Output of a DFT surrogate

weberite Ca₂Sb₂O₇, H interstitial defect by ML-HSE (remark: further charges may be stable) => (0/+1) defect level above the top of the valence band 3.70 eV
CuAlO₂ in R3̄m, #166, Si replacing Al by ML-r²SCAN with HSE06 band edges (remark: further charges may be stable) => (0/+1) defect level above the top of the valence band 3.34 eV
MoSeS in P3̄m1, #164, F replacing Se by ML-HSE (remark: further charges may be stable) => (0/+1) defect level above the top of the valence band 0.46 eV
AgGaS₂ in I4̄2d, #122, S self-interstitial by ML-r²SCAN with HSE06 band edges (remark: further charges may be stable) => (0/+1) defect level above the top of the valence band 0.49 eV
K2MgH4 in I4/mmm, Cu on Mg's site by ML-HSE (remark: further charges may be stable) => (0/+1) defect level above the top of the valence band 2.40 eV
LaICl₂ in P2₁/m, #11, missing Cl atom by ML-HSE (remark: further charges may be stable) => (0/+1) defect level above the top of the valence band 3.18 eV
ZrF4 in I4/mmm, F vacancy by ML-r²SCAN+rVV10 with HSE06 band edges (remark: further charges may be stable) => (0/+1) defect level above the top of the valence band 6.62 eV
RbBH₄ in P1, #1, missing H atom by ML-r²SCAN with HSE06 band edges (remark: further charges may be stable) => (0/+1) defect level above the top of the valence band 3.56 eV
C₁₀H₇Br₅O in P1̄, #2, missing Br atom by ML-HSE (remark: further charges may be stable) => (0/+1) defect level above the top of the valence band 1.42 eV
Al₂S₃ in P6₁, #169, Tm replacing Al by ML-HSE (remark: further charges may be stable; 4f levels left out) => (0/+1) defect level above the top of the valence band 0.34 eV
Ba₃MoN₄ in Pbca, #61, missing N atom by ML-DD-RSH-CAM (remark: further charges may be stable) => (0/+1) defect level above the top of the valence band 2.84 eV
Hf₃N₄ in I4̄3d, #220, O replacing N by ML-r²SCAN with HSE06 band edges (remark: further charges may be stable) => (0/+1) defect level above the top of the valence band 1.92 eV
LiBeN in P2₁/c, #14, Co replacing Li by ML-DD-RSH-CAM (remark: further charges may be stable) => (0/+1) defect level above the top of the valence band 3.44 eV
Ag10Si4O13 in P-1, Ni on Ag's site by ML-HSE (remark: further charges may be stable) => (0/+1) defect level above the top of the valence band 1.31 eV
Ba₂Zn₃Se₅ in Cm, #8, antisite Zn on the Se sublattice by ML-r²SCAN with HSE06 band edges (remark: further charges may be stable) => (0/+1) defect level above the top of the valence band 1.45 eV
CuGaO₂ in R3̄m, #166, H interstitial defect by ML-r²SCAN with HSE06 band edges (remark: further charges may be stable) => (0/+1) defect level above the top of the valence band 0.94 eV
Ba₂GaNbO₆ in Fm3̄m, #225, H interstitial defect by ML-HSE (remark: further charges may be stable) => (0/+1) defect level above the top of the valence band 3.99 eV
WTeO₆ in R3̄, #148, F replacing O by ML-r²SCAN+rVV10 with HSE06 band edges (remark: further charges may be stable) => (0/+1) defect level above the top of the valence band 3.23 eV
Ga4GeSe4 in I-4, Se on Ge's site by ML-DD-RSH-CAM (remark: further charges may be stable) => (0/+1) defect level above the top of the valence band 1.63 eV
Cu₂FeGaS₄ in P222₁, #17, missing Ga atom by ML-DD-RSH-CAM (remark: further charges may be stable) => (0/+1) defect level above the top of the valence band 0.40 eV
MnSc₂ZrS₆ in R3, #146, antisite S on the Mn sublattice by ML-DD-RSH-CAM (remark: further charges may be stable) => (0/+1) defect level above the top of the valence band 0.77 eV
La₄Hf₃O₁₂ in P1, #1, La self-interstitial by ML-HSE (remark: further charges may be stable) => (0/+1) defect level above the top of the valence band 4.81 eV
Sc₃InS₆ in R3, #146, Zr replacing Sc by ML-r²SCAN with HSE06 band edges (remark: further charges may be stable) => (0/+1) defect level above the top of the valence band 2.28 eV
Se₆S in R3̄m, #166, Cl replacing S by ML-HSE (remark: further charges may be stable) => (0/+1) defect level above the top of the valence band 0.59 eV